To the reader: each result here is what a machine-learned model estimates the named functional would give, not a calculation or measurement. Some random noise has been added.

The short answer is that the ML-DFT-HSE06 pairing energy (positive if bound) for neutral defects for Hf replacing W next to Li at an interstitial site (Hf_W–Li_i) in 2H-WSe2 (P63/mmc, no. 194) is 1.2 eV.
For B at an interstitial site at the buried interface of Yb3Ge5-covered Si(111) (remark: an idealized interface), we find the ML-DFT-r2SCAN segregation energy (minimum dopant energy over interface sites minus its energy within the semiconductor) to be about -1.2 eV.
For Be on the Te sublattice adjacent to one N atom adsorbed on the sheet in ML MoTe2, the neutral-pair binding energy at the ML-DFT-HSE06 level of theory is 2.52 eV.
Turning to interstitial Fe next to interstitial Ni in Cu2O (Pn-3m), the ML-DFT-HSE06 binding energy (neutral pair from neutral constituents, energy cost of separating the pair) amounts to 1.52 eV.
System: the platinum-fluorine pair (Pt$_{\mathrm{i}}$–F$_{\mathrm{Si}}$) in diamond cubic silicon; functional: ML-DFT-HSE06; complex binding energy (neutral defects, > 0 is attractive): 2.9 eV.
Next is a monovacancy with four N substituted in its first shell in diamond-cubic germanium after capturing an extra vanadium atom between lattice sites (remark: all defects neutral), where ML-DFT-HSE06 puts the interstitial-to-cluster binding energy at 2.43 eV.
When Sn(100) on FeSi-structured CoSi(110) with N at a dose of 4.9e14 cm^-2 between them (remark: this method has passed no lab check, and failed one on pairs that react) is treated with ML-r2SCAN+rVV10, the relaxed work of adhesion is about 1.52 J/m^2.
Within ML-DFT-HSE06, the Eb (isolated defects minus complex) for neutral pair from neutral constituents for the complex formed by Co at a substitutional site and Pd at a substitutional site (CoGe–PdGe) in diamond-cubic Ge comes to about 0.8 eV.
The value we adopt for the ML-DFT-HSE06 binding energy (positive if they attract) (between neutral defects) of Pt on Zn's site next to interstitial Zr in zinc-blende ZnSe (F-43m) is 3.09 eV.
ML-DFT-HSE06 puts the interstitial trapping energy (energy before capture minus energy after, neutral charge states throughout) for the defect in elemental silicon-I made by adding the S_i defect to a vacancy with two Te on neighbouring lattice sites at 3.2 eV.
Here the relaxed work of adhesion for Ag(111) on TiSi-terminated Mn5Si3-structured Ti5Si3(10-11) with B at 2/3 monolayer coverage trapped beneath the film (remark: this method has passed no lab check, and failed one on pairs that react) is given by ML-r2SCAN+rVV10 as 1.8 J/m^2.
